Task: estimate the ML-r2SCAN result for trigonal ZnPB (P3m1, no. 156).
Answer: average imaginary part of the interband relative permittivity (800–2500 nm) 5